Ba4Cu15Pt3Au10 (Pmm2) by ML-r2SCAN → E_coh (SOC) 3.94 eV atom⁻¹
CdIn4Te7 (Pmn21) by ML-r2SCAN + spin-orbit coupling → band gap E_g including spin-orbit coupling (r2SCAN) 0.97 eV
CuAlRuSe4 (I-4) by ML-r2SCAN → VB1–VB2 splitting 0.012 eV
RbGaCuF6 (P312) by ML-r2SCAN shifted to the HSE06 gap → direct contribution to the absorption coefficient at 589 nm 0.0 per μm